| Compound | Space group | Case | Functional | Remark | Result |
|---|---|---|---|---|---|
| Ga2SrTe4 | Cccm, #66 | (041) facet | ML-r2SCAN+rVV10 | - | surface energy 0.38 J/m² |
| amorphous Te-Ga-Si (9 at.% Ga and 8 at.% Si, balance Te) | - | - | ML-r2SCAN+D3 | a learned potential made the glass | formation energy 0.01 eV/atom |